Ca3Ti2O7 (100)/WSe2 (0001) interface; ML-r2SCAN+rVV10 (remark: this method failed a lab check); work of separation 0.4 J/m²
cubic C (100)/SrCO3 (100) interface, fit 3; ML-r2SCAN+rVV10 (remark: this method failed a lab check); work of separation 1.0 J/m²
Sn (110)/Ba2OTe (001) interface; ML-r2SCAN+rVV10 (remark: this method failed a lab check); work of separation 0.5 J/m²
NiSb2 (010)/CrB (010) interface; ML-r2SCAN+rVV10 (remark: this method failed a lab check); work of separation 2.7 J/m²
Al (110)/MgI2 (0001) interface; ML-r2SCAN+rVV10 (remark: this method failed a lab check); work of separation 0.2 J/m²
Fm-3m Mg2Si(110) on Cmc21 Sr2Nb2O7(010); ML-r2SCAN+rVV10 (remark: this method failed a lab check); work of separation 1.0 J/m²
Cu3Au (111)/CdTe (100) interface; ML-r2SCAN+rVV10 (remark: this method failed a lab check); work of separation 1.2 J/m²
WS2 (0001)/hexagonal GaN (0001)A interface, fit 2; ML-r2SCAN+rVV10 (remark: this method failed a lab check); work of separation 0.5 J/m²
Pd2Si (10-10)/Pb2HfTiO6 (100) [I4mm] [perovskite (110)] interface; ML-r2SCAN+rVV10 (remark: this method failed a lab check); work of separation 1.7 J/m²
Sr (10-11)/Ti3AlC (100) interface; ML-r2SCAN+rVV10 (remark: this method failed a lab check); work of separation 1.6 J/m²
P42/mnm FeF2(110) on Pnnm RuSb2(010); ML-r2SCAN+rVV10 (remark: this method failed a lab check); work of separation 0.9 J/m²
YMg (110)/MgGeO3 (110) interface; ML-r2SCAN+rVV10 (remark: this method failed a lab check); work of separation 2.1 J/m²
ZnCl2 (010)/Ru7B3 (0001) interface; ML-r2SCAN+rVV10 (remark: this method failed a lab check); work of separation 1.5 J/m²
Li2S (110)/LaSeF (10-14) interface, fit 3; ML-r2SCAN+rVV10 (remark: this method failed a lab check); work of separation 0.8 J/m²
Fm-3m Cu(111) on I41/a BaMoO4(001); ML-r2SCAN+rVV10 (remark: this method failed a lab check); work of separation 0.6 J/m²
I-42d CuInTe2(110) on Im-3m W(110); ML-r2SCAN+rVV10 (remark: this method failed a lab check); work of separation 2.3 J/m²
Mo2B (001)/MoN (11-20) interface; ML-r2SCAN+rVV10 (remark: this method failed a lab check); work of separation 5.4 J/m²
Cs (100)/LaOBr (001) interface; ML-r2SCAN+rVV10 (remark: this method failed a lab check); work of separation 0.2 J/m²
Na2HgO2 (001)/AgInTe2 (001) interface; ML-r2SCAN+rVV10 (remark: this method failed a lab check); work of separation 0.2 J/m²
tetragonal PbTiO3 (100)/ErSb (100) interface; ML-r2SCAN+rVV10 (remark: this method failed a lab check); work of separation 1.3 J/m²
I4/m Nb5Te4(100) on R-3m KBiS2(10-14); ML-r2SCAN+rVV10 (remark: this method failed a lab check); work of separation 0.2 J/m²
Ni3B (011)/YCrO3 (001) interface; ML-r2SCAN+rVV10 (remark: this method failed a lab check); work of separation 2.4 J/m²
P63/mmc Co(10-10) on Fm-3m Co(100); ML-r2SCAN+rVV10 (remark: this method failed a lab check); work of separation 4.6 J/m²
Pnma HfSi(001) on Fd-3m LaNi2(100); ML-r2SCAN+rVV10 (remark: this method failed a lab check); work of separation 3.1 J/m²
ZrB2 (10-11)/CrSi2 (10-10) interface; ML-r2SCAN+rVV10 (remark: this method failed a lab check); work of separation 3.5 J/m²
Fm-3m Au(111) on P63/mcm Y5Si3(0001); ML-r2SCAN+rVV10 (remark: this method failed a lab check); work of separation 3.1 J/m²
monoclinic HfZrO4 (001) [ferroelectric hafnia (100)]/Al (111) interface, fit 3; ML-r2SCAN+rVV10 (remark: this method failed a lab check); work of separation 1.6 J/m²
Fm-3m Th(100) on Fd-3m Si(110); ML-r2SCAN+rVV10 (remark: this method failed a lab check); work of separation 3.0 J/m²
WSi2 (001)/tetragonal HfO2 (100) interface; ML-r2SCAN+rVV10 (remark: this method failed a lab check); work of separation 1.8 J/m²
Zn2PN3 (100)/WN (0001) interface; ML-r2SCAN+rVV10 (remark: this method failed a lab check); work of separation 3.5 J/m²
Pm-3m TbMg(100) on R-3c Zr3O(10-11); ML-r2SCAN+rVV10 (remark: this method failed a lab check); work of separation 2.5 J/m²
ZnSiO3 (100)/FeIr (101) [P4/mmm] interface; ML-r2SCAN+rVV10 (remark: this method failed a lab check); work of separation 1.8 J/m²